Values estimated by a neural network (not simulated directly)

We ran ML-r2SCAN+rVV10 on Pt(111) (Fm-3m)/BiOF(001) (P4/nmm) (remark: this method failed a lab check) and found that its work of separation W_sep is 0.7 J/m2.
We ran ML-r2SCAN+rVV10 on SnS2(0001) (P-3m1)/TiS3(001) (P21/m) (remark: this method failed a lab check) and found that its work of separation W_sep is 0.3 J/m2.
We ran ML-r2SCAN+rVV10 on MoP2(010) (Cmc21)/RbHoSe2(0001) (R-3m) (remark: this method failed a lab check) and found that its work of separation W_sep is 0.4 J/m2.
We ran ML-r2SCAN+rVV10 on HfPdSn(110) (F-43m)/PbTiO3(110) (Pm-3m) (remark: this method failed a lab check) and found that its work of separation W_sep is 2.5 J/m2.
When Ni2Si(001) (Pnma)/La2O3(0001) (P-3m1) is calculated with ML-r2SCAN+rVV10 (remark: this method failed a lab check), the work of separation W_sep is 1.6 J/m2.
When P-3m1 Sb2Te(0001) on P63/mmc Ti2GaC(0001) is calculated with ML-r2SCAN+rVV10 (remark: this method failed a lab check), the work of separation W_sep is 2.6 J/m2.
We ran ML-r2SCAN+rVV10 on R-3c LaCuO3(10-14) on R-3m Ba3Nb2O8(0001) (remark: this method failed a lab check) and found that its work of separation W_sep is 0.7 J/m2.
We ran ML-r2SCAN+rVV10 on Nb5N6(10-10) (P63/mcm)/Al4CO4(010) (Cmc21) (remark: this method failed a lab check) and found that its work of separation W_sep is 2.1 J/m2.
When Sb(0001) (R-3m)/TiC(100) (Fm-3m) is calculated with ML-r2SCAN+rVV10 (remark: this method failed a lab check), the work of separation W_sep is 0.7 J/m2.
When C2/m Nb2Se(001) on F-43m ErRuSb(100) is calculated with ML-r2SCAN+rVV10 (remark: this method failed a lab check), the work of separation W_sep is 1.6 J/m2.
We ran ML-r2SCAN+rVV10 on Pnma AlO2H(100) on P63/mmc Al5C3N(0001) (remark: this method failed a lab check) and found that its work of separation W_sep is 0.6 J/m2.
We ran ML-r2SCAN+rVV10 on AcH2(111) (Fm-3m)/CaZn2P2(0001) (P-3m1) (remark: this method failed a lab check) and found that its work of separation W_sep is 1.3 J/m2.
We ran ML-r2SCAN+rVV10 on HfTe5(010) (Cmcm)/InP(110) (F-43m) (remark: this method failed a lab check) and found that its work of separation W_sep is 0.2 J/m2.
We ran ML-r2SCAN+rVV10 on TaSb2(20-1) (C2/m)/RuO2(100) (P42/mnm) (remark: this method failed a lab check) and found that its work of separation W_sep is 1.8 J/m2.
We ran ML-r2SCAN+rVV10 on R-3m Bi3Se4(0001) on Fm-3m KF(100), fit 2 (remark: this method failed a lab check) and found that its work of separation W_sep is 0.2 J/m2.
We ran ML-r2SCAN+rVV10 on Ir(110) (Fm-3m)/SnNb2O6(100) (C2/c) (remark: this method failed a lab check) and found that its work of separation W_sep is 1.7 J/m2.
We ran ML-r2SCAN+rVV10 on Cu2ZnGeS4(001) (I-42m)/CaO2(001) (I4/mmm) (remark: this method failed a lab check) and found that its work of separation W_sep is 0.5 J/m2.
We ran ML-r2SCAN+rVV10 on Bi12GeO20(110) (I23)/Al(110) (Fm-3m) (remark: this method failed a lab check) and found that its work of separation W_sep is 1.8 J/m2.
We ran ML-r2SCAN+rVV10 on SrZrO3(010) (Pnma)/La2O3(110) (Ia-3) (remark: this method failed a lab check) and found that its work of separation W_sep is 2.1 J/m2.
When TaAs(101) (I41md)/ZrO2(111) (P21/c) is calculated with ML-r2SCAN+rVV10 (remark: this method failed a lab check), the work of separation W_sep is 1.4 J/m2.
We ran ML-r2SCAN+rVV10 on P3121 GeO2(10-10) on Pmn21 Ag3PS4(100) (remark: this method failed a lab check) and found that its work of separation W_sep is 1.0 J/m2.
We ran ML-r2SCAN+rVV10 on I-42m Cu2CdSnS4(001) on P4/mcc TaTe4(110) (remark: this method failed a lab check) and found that its work of separation W_sep is 0.5 J/m2.
When Fm-3m TaN(100) on I41/amd HfSiO4(101) is calculated with ML-r2SCAN+rVV10 (remark: this method failed a lab check), the work of separation W_sep is 1.5 J/m2.
We ran ML-r2SCAN+rVV10 on I4/mmm K2HgO2(110) on Pmn21 WTe2(001) (remark: this method failed a lab check) and found that its work of separation W_sep is 0.3 J/m2.
We ran ML-r2SCAN+rVV10 on LiC(011) (Immm)/BaO2(001) (I4/mmm) (remark: this method failed a lab check) and found that its work of separation W_sep is 0.5 J/m2.
We ran ML-r2SCAN+rVV10 on Ti2InN(0001) (P63/mmc)/Nb2N(11-2-1) (P-31m) (remark: this method failed a lab check) and found that its work of separation W_sep is 4.5 J/m2.
We ran ML-r2SCAN+rVV10 on NaI(100) (Fm-3m)/HfO2(001) (P42/nmc) (remark: this method failed a lab check) and found that its work of separation W_sep is 0.4 J/m2.
We ran ML-r2SCAN+rVV10 on NbAs(001) (I41md)/HfS3(001) (P21/m) (remark: this method failed a lab check) and found that its work of separation W_sep is 2.9 J/m2.
We ran ML-r2SCAN+rVV10 on Pm-3m FeCo(110) on P-62m Pd2Si(0001) (remark: this method failed a lab check) and found that its work of separation W_sep is 3.6 J/m2.
We ran ML-r2SCAN+rVV10 on R-3m Sr2NI(10-14) on R-3m Bi2Te3(0001) (remark: this method failed a lab check) and found that its work of separation W_sep is 0.4 J/m2.
We ran ML-r2SCAN+rVV10 on P63/mmc MoS2(0001) on Fm-3m Cu(111) (remark: this method failed a lab check) and found that its work of separation W_sep is 1.1 J/m2.
When SnS2(0001) (P-3m1)/Ho(0001) (P63/mmc) is calculated with ML-r2SCAN+rVV10 (remark: this method failed a lab check), the work of separation W_sep is 4.2 J/m2.